Machine-learning estimates, not calculations

Crystal, Theory, Work of separation [J/m2]
film of Fddd Sc2Te3(001) on P4/nmm AgLaOS(102), ML-estimated r²SCAN+rVV10, 0.81